LaB₆/CdSe(0001) | ML-DFT-r2SCAN | interfacial energy 0.18 J/m²
YIr₂/GaP(110) | ML-DFT-r2SCAN | interfacial energy 0.38 J/m²